Surrogate-model predictions

ML-estimated HSE06 run on monoclinic HfO2, complex of a Sc_Hf substitution and tantalum in place of one hafnium atom (remark: shallow levels aren't counted) finished: transition level above valence band (-1/-2) = 5.39 eV
ML-HSE06 run on HfZrO4 in Pc, Zr-on-O substitution and substitutional Re on the Zr site side by side, an ordered alloy (remark: shallow levels aren't counted) finished: thermodynamic charge transition level (+2/+1) from the valence band = 3.39 eV
surrogate HSE06 run on alpha-quartz SiO2, nearest-neighbour pair of substitutional Zn on the Si site and one As atom in place of a host Si atom (remark: shallow levels aren't counted) finished: ε(0/-1) above the valence band maximum = 1.86 eV
ML-predicted HSE06 run on wurtzite AlN, complex of a single S atom replacing N and Fe at an interstitial site at nearest-neighbour separation (remark: shallow levels aren't counted) finished: (+3/+2) level measured from the valence band maximum = 0.62 eV
estimated HSE06 run on 4H-SiC, complex of an Al atom occupying a Si site and a Ni interstitial (remark: shallow levels aren't counted) finished: transition level above valence band (0/-1) = 1.7 eV
ML-estimated HSE06 run on wurtzite GaN in P63mc, first-neighbour pair formed by a single Y atom replacing Ga and the P-on-N substitution (remark: shallow levels aren't counted) finished: +1/0 thermodynamic level (from VBM) = 0.42 eV
surrogate HSE06 run on θ-Al2O3, complex of a C_O substitution and a vacant O site (remark: shallow levels aren't counted) finished: transition level above valence band (+5/+4) = 0.73 eV
ML-predicted HSE06 run on hexagonal BN, Ca in place of one B atom paired with Cd replacing a B atom (remark: shallow levels aren't counted) finished: thermodynamic +1/0 level above the valence band = 1.16 eV
ML-predicted HSE06 run on anatase (TiO2), As on the O site paired with interstitial F (remark: shallow levels aren't counted) finished: +4/+2 charge-state transition energy above the VBM = 2.38 eV
estimated HSE06 run on hafnon, HfSiO4, one Y atom in place of a host Si atom with the Sc-on-Si substitution as its nearest neighbour (remark: shallow levels aren't counted) finished: transition level above valence band (0/-1) = 1.08 eV
surrogate HSE06 run on diamond-cubic Ge in Fd-3m, S on Ge's site next to interstitial O (remark: shallow levels aren't counted) finished: ε(+2/+1) above the valence band maximum = 0.28 eV
ML-predicted HSE06 run on monoclinic ZrO2, Sn_Zr substitutional defect with one C atom in place of a host O atom as its nearest neighbour (remark: shallow levels aren't counted) finished: energy of the +6/+4 transition above the valence band top = 1.97 eV
surrogate HSE06 run on ZrSiO4 in I41/amd, single B atom replacing Si immediately neighbouring substitutional Hf on the Zr site (remark: shallow levels aren't counted) finished: transition level above valence band (-1/-2) = 6.39 eV
surrogate HSE06 run on diamond (C), complex formed by substitutional vanadium and interstitial potassium (remark: shallow levels aren't counted) finished: E(+1/0) - E_VBM = 2.8 eV
estimated HSE06 run on β-Si3N4, K-on-Si substitution paired with a vacancy left by a missing Si atom at nearest-neighbour distance (remark: shallow levels aren't counted) finished: ε(-1/-2) referenced to the valence band edge = 2.13 eV
ML-predicted HSE06 run on 2H-MoS2 in P63/mmc, single Ti atom replacing Mo next to Si at a site normally held by Mo (remark: shallow levels aren't counted) finished: -2/-3 charge-state transition energy above the VBM = 1.26 eV